Wherever a method is named below, the value is a machine-learned estimate of what it would give, not a calculation or measurement. Some random noise has been added.

According to ML-r2SCAN, the work of adhesion (energy per area to part the interface into relaxed surfaces, leaving the impurity where the energy is lower) for the Ba(110)/CuAl2-type Ta2Si(112) stack with S at an areal density of 9.5 nm^-2 between the layers (remark: not checked against measurements) equals 1.0 J/m².
The ML-r2SCAN+rVV10 result for the relaxed work of separation of SiC(11-20) (4H type) coated with Ga(010), with F at 1 monolayer coverage at the boundary (remark: this method failed its lab check) is 2.2 J/m².
Going by ML-r2SCAN, the relaxed work of separation (cost per unit area of detaching the film, with the impurity on the more favourable face) for the interface between Al(001) and rock salt-type MgO(001) containing Mg at an areal density of 11.4 nm^-2 (remark: not checked against measurements) should be 0.20 J/m².
The ML-r2SCAN+rVV10 data give the relaxed interfacial work of separation for the interface between Cr(110) and CrB-type YSi(111) containing 5.3 atoms/nm² of N (remark: this method has passed no lab check, and failed one on pairs that react) as 2.6 J/m².
